# Approximate values from a learned model for possibly hypothetical materials (not first-principles results)

Calculations on amorphous Si49La26Al20Ti5 oxynitride with 28% N with ML-r2SCAN (remark: a learned potential made the glass) yield a ΔEf of -2.64 eV atom⁻¹.